Formula & Space group & System & Functional & Remark & (0/−) CTL above the VBM [eV] \\
\hline
monoclinic CuLi3Rb2S2Se & C2/m & N substitutional on Li & ML-HSE & further charges may be stable & 1.9 \\
hexagonal Bi2O9Si3 & P63/m & P substitutional on Si & ML-DD-RSH-CAM & further charges may be stable & 5.9 \\
monoclinic ZrS3 (zirconium trisulfide) & P21/m & As substitutional on S & ML-HSE & further charges may be stable & 1.3 \\
orthorhombic K2ZnH4 (potassium tetrahydridozincate) & Pnma & vacant H site & ML-r2SCAN with HSE06 band edges & further charges may be stable & 4.1 \\
AgInP2Se6 & P-31c & Ag on In's site & ML-r2SCAN+rVV10 with HSE06 band edges & further charges may be stable & 0.4 \\
trigonal ordered W0.5Mo0.5S2 & P-3m1 & N substitutional on S & ML-r2SCAN+rVV10 with HSE06 band edges & further charges may be stable & 0.2 \\
tetragonal ordered Mg0.5Cd0.5SiP2 & I-4 & In substitutional on Si & ML-HSE & further charges may be stable & 0.2 \\
tetragonal BeCu2Se4Si & I-42m & antisite Be on the Si sublattice & ML-r2SCAN with HSE06 band edges & further charges may be stable & 0.1 \\
orthorhombic CuGaSSe & I212121 & I substitutional on Se & ML-r2SCAN with HSE06 band edges & further charges may be stable & 1.7 \\
Sr2Si & Pnma & Li on Sr's site & ML-HSE & further charges may be stable & 0.0 \\
C12H18BrNO3 & P21 & S on O's site & ML-r2SCAN with HSE06 band edges & further charges may be stable & 4.6 \\
tetragonal O5Pd2Y2 & P42/m & vanadium substitutional on Y & ML-r2SCAN with HSE06 band edges & further charges may be stable & 2.3 \\